Estimated by a model fitted to DFT

| crystal | theory | separation work [J/m2] |
|---|---|---|
| film of tetragonal LaCuOSe (100) on cubic CaSe (100) | surrogate r2SCAN+rVV10 | 0.73 |
| film of orthorhombic Ni₃B (010) on fcc Rh (100) | surrogate r2SCAN+rVV10 | 5.01 |